Surrogate-model predictions

formula  functional  interface separation energy [J/m²]
cubic GeTe(100) covered by Ba3P4(100)  ML-predicted r2SCAN+rVV10  0.96